| crystal | space group | method | result |
|---|---|---|---|
| Ru7Al13 | P4/mmm | ML-r2SCAN meta-GGA | estimated electronic band gap 0.00 eV |
| Sr4Pd3Zn | Pmm2 | ML-r2SCAN meta-GGA | E_f -0.53 eV atom⁻¹ |